Machine-learning estimates, not calculations

formula	theory	remark	result
orthorhombic Pt2Ge3(100) with an orthorhombic Mo2C(101) overlayer	ML-r2SCAN+rVV10	-	work per unit area to separate the interface into two free surfaces 3.92 J/m²
rhombohedral ZnSnF6(01-12) with a rhombohedral MoS2(0001) overlayer	ML-r2SCAN+rVV10	-	work per unit area to separate the interface into two free surfaces 0.21 J/m²
interface between CuAu(101) and PtSi(210)	ML-r2SCAN+rVV10	this method has passed no lab check, and failed one on pairs that react	reversible work per unit area to separate the interface into two free surfaces 2.36 J/m²
cubic NaBr(100) with a hexagonal NiSb(10-11) overlayer	ML-r2SCAN+rVV10	this method failed a lab check: work of separation	work per unit area to separate the interface into two free surfaces 0.57 J/m²
orthorhombic Ni2Si(001) with an orthorhombic Zr2Se(110) overlayer	ML-r2SCAN+rVV10	-	work per unit area to separate the interface into two free surfaces 3.9 J/m²
orthorhombic CuTe(001) with a cubic Al(111) overlayer	ML-r2SCAN+rVV10	-	work per unit area to separate the interface into two free surfaces 0.45 J/m²
cubic TbMg(110) with a hexagonal Sc5Si3(0001) overlayer	ML-r2SCAN+rVV10	-	work per unit area to separate the interface into two free surfaces 1.84 J/m²
Fm-3m Th(100) on Cm AlGa3N4(010) [wurtzite (11-20)]	ML-r2SCAN+rVV10	this method failed a lab check: work of separation	work per unit area to separate the interface into two free surfaces 2.46 J/m²